# Machine-learning estimates for materials that may not exist (not calculations)

## SiTiSe3 in R-3, (0001) surface
ML-r2SCAN+rVV10 results
ionization potential: 5.36 eV

## trigonal platinum diselenide (0001)/tetragonal praseodymium oxytelluride (101)
ML-r2SCAN+rVV10 results
remark: this method failed a lab check
work of separation (WoS): 0.51 J/m2

## AgN3O8 in P21/c
ML-DFT (r2SCAN) results
estimated band-gap energy: 2.58 eV

## orthorhombic nickel monosilicide (001)/tetragonal barium titanate (110), coincidence cell 2
ML-r2SCAN+rVV10 results
remark: this method failed a lab check
work of separation (WoS): 1.63 J/m2

## (Al2O3)0.356(SiO2)0.394(Y2O3)0.159(TiO2)0.091 glass
an ML model of a learned potential results
density ρ: 3.28 g/cm³

## LiNiO2 in I-4m2, at 300 kelvin
ML-r2SCAN+U results
lattice thermal conductivity without isotope scattering: 18.3 W/(m K)

## Si0.67Al0.25B0.08O1.202N0.422 glass
ML-DFT (r2SCAN) results
remark: a learned potential made the glass
ε_s: 5.77

## interface between Ti5Ge3 and beryllium telluride (110)
ML-DFT (r2SCAN) results
specific interfacial energy: 0.87 J/m2

## Be7CdSi4Sn4P16 in P21, antisite tin on the silicon sublattice (Sn_{Si}), Δμ at the growth limit of lowest defect ΔH_f
ML-r2SCAN with HSE06 band edges results
remark: further charges may be stable
defect formation energy at mid-gap: 0.20 eV

## Ge2PtSi3 in Fmmm, (111) surface plane
ML-DFT (r2SCAN) results
E_ads of NH3 (r2SCAN): -1.16 eV

## MgS1−xSex (x = 0.875)/InxGa1−xAs (x = 0.0625) heterojunction, (110) orientation, at the in-plane lattice constant of GaAs
ML-HSE06 with spin–orbit coupling results
remark: this method failed a lab check
barrier height for electrons going from the first layer to the second layer: -0.47 eV

## B-type pentoxide-structured niobium pentoxide (110)/tantalum (110) interface
ML-r2SCAN+rVV10 results
remark: this method failed a lab check
interfacial cleavage energy: 2.66 J/m2

## (SiO2)0.741(Al2O3)0.176(BaO)0.082 glass
ML-DFT (r2SCAN) results
remark: a learned potential made the glass
ε_s: 5.51

## Y2Th3W5C20 in P2/m
ML-DFT (r2SCAN) results
bulk modulus B_0: 206 GPa

## La4Y2Cu3P3O6 in Cmcm
ML-DFT (r2SCAN) results
low-frequency dielectric constant: 27.2

## InOsO4 in I41md
ML-DFT (r2SCAN) results
average linear thermal expansivity at room temperature: 3.1 10⁻⁶/K

## SrZrN2 in P4/nmm
ML-hybrid DFT (HSE06) results
high-frequency relative permittivity: 5.89

## C10H14F6Na2O4V2 in P-1
ML-r2SCAN+rVV10 results
estimated band-gap energy: 1.82 eV

## WSi-terminated W5Si3-structured pentatungsten trisilicide (110)/ruthenium (0001) interface
ML-r2SCAN+rVV10 results
remark: this method failed a lab check
interfacial cleavage energy: 5.33 J/m2

## olivine-structured beryllium aluminate (100)/palladium (001) interface
ML-r2SCAN+rVV10 with HSE06 band edges results
n-type Schottky barrier height: 5.70 eV

## TiTa3S6 in P6322, neutral missing sulfur atom (v_{S}), sulfur chemical potential at its upper limit
ML-DFT (r2SCAN) results
ΔE_f: 4.24 eV

## CuCdSi3As5 in Pmc21
ML-r2SCAN+rVV10 results
rigidity modulus: 39.0 GPa

## Mo2SiN in P63/mmc, (10-10) surface
ML-DFT (r2SCAN) results
work function: 4.36 eV

## Al0.6875Ga0.3125As0.375P0.625/In0.9375Al0.0625As0.375P0.625 heterojunction, (001) orientation, at the in-plane lattice constant of AlP0.75Sb0.25
ML-HSE06 with spin–orbit coupling results
remark: this method failed a lab check
barrier height for electrons going from the first layer to the second layer: -0.23 eV

## Pb impurity in Ir at T = 700 K
ML-DFT (r2SCAN) results
segregation free energy at grain boundaries (ΔF_seg): -1.30 eV

## interface between ScCo and aluminum arsenide (001)
ML-DFT (r2SCAN) results
specific interfacial energy: 0.30 J/m2

## monolayer α-In2Se3 (octahedral In down) on NbC(100)
ML-r2SCAN+rVV10 results
rigid work of separation: 0.87 J/m2

## Pd(001) on SiC(11−20) (4H structure)
ML-r2SCAN+rVV10 with HSE06 band edges results
n-type Schottky barrier height: 1.81 eV

## SrZnTi2N4 in Pmn21, (100) surface plane
ML-DFT (r2SCAN) results
ionization potential: 3.67 eV

## BaAl2O in Pm
ML-DFT (r2SCAN) results
ΔH_f: -1.54 eV/atom

## Al8Fe7Ru7Pt7 in Cmcm, (011) surface
ML-RPBE results
RPBE ΔE_ads(*Cl): -1.26 eV

## largely disordered FeY/amorphous hafnium oxide interface, with 2 interfacial O atoms per nm²
ML-DFT (r2SCAN) results
remark: a learned potential made the glass
unrelaxed work of adhesion: 3.84 J/m2